According to ML-r2SCAN, Zn₆Ga₄Ni₅Au₅ intermetallic (P1̄, no. 2) has a ħω_p of 5.1 eV.
At the ML model of a dielectric-dependent hybrid with spin–orbit coupling level, the β-AlₓIn₁₋ₓGaO₃ (x = 0.75)/β-(InₓGa₁₋ₓ)₂O₃ (x = 0.25) heterojunction (substrate: β-Al₀.₅Ga₁.₅O₃(001)) (remark: this method failed a lab check) shows a valence band offset (first layer relative to the second layer) of -0.2 eV.
According to ML-HSE06, fluorine at the sulfur position (F_S) in PdCS₄ (C2/c, no. 15) (remark: further charges may be stable) has a charge-state transition level (+/0) referenced to the VBM of 0.4 eV.
At the ML-r2SCAN level, the Ir₃Be–a-Al₂O₃ interface (remark: a learned potential made the glass) shows an ideal work of separation with unrelaxed surfaces of 2.1 J m⁻².
At the ML-r²SCAN+rVV10 level, amorphous germanium-arsenic-selenium-sulfur (30 at.% Ge, 17 at.% As, 22 at.% Se and 31 at.% S) (remark: a learned potential made the glass) shows a dens. of 3.8 g cm⁻³.
According to ML-r2SCAN, the (101̄4) facet of indium protactinium oxide InPaO₄ (R3̄m, no. 166) has a H₂O adsorption energy using the regularized-restored SCAN (r²SCAN) functional of -0.9 eV.
At the ML-r²SCAN+rVV10 level, the cubic KMgF₃(110)/CaFe2O4-type SrIn₂O₄(001) interface (remark: this method failed a lab check) shows a work of separation W_sep of 1.2 J m⁻².
According to ML-r2SCAN, the cesium neodymium tantalum oxide CsNdTa₂O₇ (P4/mmm, no. 123) (remark: without LO-TO splitting) has a highest-frequency Γ mode without LO–TO splitting of 933 1/cm.